Estimates, from a fitted model

For each compound: ML-estimated volume per atom [Å³/atom]; ML-estimated bulk modulus B [GPa]
Rb<sub>3</sub>MgPPbO<sub>7</sub> is 15.71 56
cubic In<sub>0.25</sub>Al<sub>0.75</sub>Te (Pm-3m) is 28.0 35.5
Dy<sub>3</sub>Cs<sub>4</sub>S<sub>14</sub> is 28.2 28.0
cubic Fe<sub>2</sub>Sr<sub>3</sub>Si<sub>3</sub>O<sub>12</sub> (Ia-3d) is 11.76 144
SnH<sub>8</sub>B<sub>5</sub>SeCl<sub>3</sub>S is 14.99 12.6
Pb<sub>6</sub>H<sub>14</sub>C<sub>6</sub>O is 13.82 19.5
Ni<sub>2</sub>AlY is 16.39 101
monoclinic Ca<sub>2</sub>NaSi<sub>4</sub>Se<sub>10</sub>F (P2<sub>1</sub>/c) is 24.8 32.1
HgDy2S4 is 24.7 73
BaFe2As2O8 is 13.35 59
orthorhombic SbSeClO<sub>3</sub> (Pna2<sub>1</sub>) is 18.16 26.1
Co<sub>2</sub>Si<sub>2</sub>Ba<sub>7</sub>Cr<sub>4</sub>O<sub>26</sub> is 14.96 72
AsMoOF<sub>9</sub> is 14.95 12.0
MnRb<sub>2</sub>SeO<sub>4</sub>F<sub>3</sub> is 16.78 28.7
ZnIn2O4 (Fd-3m) is 12.49 166
tetragonal ZnErAsS (P4/nmm) is 21.6 71
monoclinic H<sub>8</sub>C<sub>4</sub>Br<sub>2</sub>O (P2<sub>1</sub>/c) is 11.39 10.3
CoNi2Sn3Se4S4 is 20.8 46.2
Ba<sub>2</sub>AsH<sub>4</sub>F<sub>13</sub> is 12.63 28.8
Ru<sub>29</sub>Lu<sub>3</sub>Si<sub>4</sub>O<sub>10</sub> is 12.83 258
Na4P2Se4O3 (Pnma) is 21.4 23.2
GdEr4 is 30.8 43.0
Ga<sub>2</sub>Zr<sub>6</sub>As<sub>4</sub>IO<sub>14</sub> is 15.80 105
cubic BiCa<sub>3</sub>O (Pm-3m) is 23.1 60
TiGa is 15.97 116
Nb<sub>3</sub>In<sub>3</sub>MgBa<sub>2</sub>S<sub>11</sub> is 24.4 38.6
Zn<sub>0.9</sub>Cu<sub>0.1</sub> is 14.51 86
ZrTe<sub>2</sub>WO<sub>9</sub> is 14.39 42.7
SrSb<sub>4</sub>TePd<sub>2</sub>S<sub>11</sub> is 23.7 31.6
ZrFe3O2 is 11.90 155
CeHSeO5 is 13.26 61
Zn<sub>3</sub>NaAs<sub>3</sub>O<sub>12</sub> is 13.61 63